Estimates, from a fitted model

# ML-estimated hardness [GPa]; ML-estimated Debye characteristic temperature [kelvin]; ML-estimated shear modulus [GPa]
Fe<sub>0.64</sub>Mn<sub>2.36</sub> 5.5 420 75
F<sub>2</sub>Se<sub>3</sub> 1.06 170 8.4
Ti<sub>0.82</sub>Ta<sub>0.1</sub>Al<sub>0.28</sub>Sb<sub>0.8</sub> 4.49 340 65
TiGa [Pnma] 4.79 450 76
AlB4Mo [Pbam] 20.2 910 198
K<sub>2</sub>MoO<sub>3</sub> 3.62 310 23.0
Cu<sub>2</sub>O<sub>4</sub>Si 7.4 480 54
B2C [Pmmn] 26.9 1300 166